Machine-learning estimates, not calculations

ML-estimated HSE06 predicts that the nearest-neighbour pair of As occupying one O site and the Ta-on-Hf substitution in monoclinic HfO2 has a binding energy of the pair in charge state +4 of -0.36 eV.
surrogate HSE06 predicts that vacancy-assisted Re on Si sites (with V_Si) in charge state 0 in 4H-SiC has a migration barrier of 4.86 eV.